Surrogate-model predictions

surrogate r2SCAN+rVV10 run on CsCl-type NdHg(110) deposited on cubic cadmium selenide (110) (remark: this method failed a lab check: work of separation) finished: work of separation W_sep = 1.13 J/m²
surrogate r2SCAN+rVV10 run on La(001) on V-ended VB2(0001) (aluminium diboride structure) (remark: this method has passed no lab check, and failed one on pairs that react) finished: work of separation W_sep = 2.83 J/m²